A fitted model's guesses for materials that may not exist (not simulated directly).

## RuGeTe (space group Pca21, no. 29)
ML-r2SCAN with spin–orbit coupling results
coefficient α of the linear-in-k spin splitting in the conduction band: 0.2461 eV Å

## HgAg2ZnTeS2 (space group C2, no. 5)
ML-r2SCAN with spin–orbit coupling results
coefficient α of the linear-in-k spin splitting in the conduction band: 0.5494 eV Å

## MgYKI6 (space group P-31c, no. 163)
ML-r2SCAN with spin–orbit coupling results
coefficient α of the linear-in-k spin splitting in the conduction band: 0.0000 eV Å

## Ga2SrI8 (space group Pm, no. 6)
ML-r2SCAN with spin–orbit coupling results
coefficient α of the linear-in-k spin splitting in the conduction band: 0.1754 eV Å

## MoO2I2 (space group Pmc21)
ML-r2SCAN with spin–orbit coupling results
coefficient α of the linear-in-k spin splitting in the conduction band: 0.4334 eV Å

## C12H34B12N4 (space group P-1, no. 2)
ML-r2SCAN with spin–orbit coupling results
coefficient α of the linear-in-k spin splitting in the conduction band: 0.0000 eV Å

## Nb2S2IBr (space group P-1, no. 2)
ML-r2SCAN with spin–orbit coupling results
coefficient α of the linear-in-k spin splitting in the conduction band: 0.0000 eV Å

## GaSb4F13 (space group I-4, no. 82)
ML-r2SCAN with spin–orbit coupling results
coefficient α of the linear-in-k spin splitting in the conduction band: 0.0871 eV Å

## Ge8Se7S (space group P-1, no. 2)
ML-r2SCAN with spin–orbit coupling results
coefficient α of the linear-in-k spin splitting in the conduction band: 0.0000 eV Å

## SnAlInO5 (space group P2/m, no. 10)
ML-r2SCAN with spin–orbit coupling results
coefficient α of the linear-in-k spin splitting in the conduction band: 0.0000 eV Å

## HfSiGeTe6 (space group Pnma, no. 62)
ML-r2SCAN with spin–orbit coupling results
coefficient α of the linear-in-k spin splitting in the conduction band: 0.0000 eV Å

## SnSi2Te6 (space group C2/c, no. 15)
ML-r2SCAN with spin–orbit coupling results
coefficient α of the linear-in-k spin splitting in the conduction band: 0.0000 eV Å

## Ga2BaSiO6 (space group C2/c, no. 15)
ML-r2SCAN with spin–orbit coupling results
coefficient α of the linear-in-k spin splitting in the conduction band: 0.0000 eV Å

## Sr2TeS5 (space group Cm)
ML-r2SCAN with spin–orbit coupling results
coefficient α of the linear-in-k spin splitting in the conduction band: 0.4466 eV Å

## V2BeBaO7 (space group P21/c, no. 14)
ML-r2SCAN with spin–orbit coupling results
coefficient α of the linear-in-k spin splitting in the conduction band: 0.0000 eV Å

## RbB9H14 (space group P-1)
ML-r2SCAN with spin–orbit coupling results
coefficient α of the linear-in-k spin splitting in the conduction band: 0.0000 eV Å

## Cd4Mg3Ge4Sb3P7 (space group P21, no. 4)
ML-r2SCAN with spin–orbit coupling results
coefficient α of the linear-in-k spin splitting in the conduction band: 0.1781 eV Å

## Ga(ONa)3 (space group R-3)
ML-r2SCAN with spin–orbit coupling results
coefficient α of the linear-in-k spin splitting in the conduction band: 0.0000 eV Å

## NbLi3S4 (space group P-43m, no. 215)
ML-r2SCAN with spin–orbit coupling results
coefficient α of the linear-in-k spin splitting in the conduction band: 0.0630 eV Å

## SnNa2F6 (space group P-3m1, no. 164)
ML-r2SCAN with spin–orbit coupling results
coefficient α of the linear-in-k spin splitting in the conduction band: 0.0000 eV Å

## AlTl2KF6 (space group Fm-3m, no. 225)
ML-r2SCAN with spin–orbit coupling results
coefficient α of the linear-in-k spin splitting in the conduction band: 0.0000 eV Å

## LaRuH6 (space group R-3m)
ML-r2SCAN with spin–orbit coupling results
coefficient α of the linear-in-k spin splitting in the conduction band: 0.0000 eV Å

## ZnBaP2O7 (space group P21/c, no. 14)
ML-r2SCAN with spin–orbit coupling results
coefficient α of the linear-in-k spin splitting in the conduction band: 0.0000 eV Å

## Al2(CN2)3 (space group R-3c)
ML-r2SCAN with spin–orbit coupling results
coefficient α of the linear-in-k spin splitting in the conduction band: 0.0000 eV Å